A fitted model's guesses for known or invented materials (not simulated directly):

ML-r2SCAN+rVV10 and r2SCAN gives tetragonal ordered Mg0.25Cd0.75Te (I-42m, #121) a largest longitudinal e of 0.13 C/m². ML-r²SCAN gives monoclinic Ag2ZnGeSe2Te2 (C2, #5) a largest longitudinal e of 0.16 C/m². ML-r2SCAN+rVV10 and r2SCAN gives orthorhombic ordered Na0.25Li1.75HfAs2 (Aea2, #41) a largest longitudinal e of 0.37 C/m². ML-r2SCAN+U and HSE06 gives monoclinic SrNi2F8 (C2, #5) a largest longitudinal e of 0.48 C/m². ML-r²SCAN predicts that rhombohedral ZnSc2SnO6 (R3, #146) has a largest longitudinal e of 1.11 C/m². ML-r2SCAN+rVV10 and r2SCAN gives monoclinic MnSr3Sb2O (C2, #5) a largest longitudinal e of 0.65 C/m². ML-r2SCAN and HSE06 gives orthorhombic Ti(O2)Cl (C2221, #20) a largest longitudinal e of 0.16 C/m². ML-r²SCAN gives stannite-type CuZn2GaS4 a largest longitudinal e of 0.12 C/m².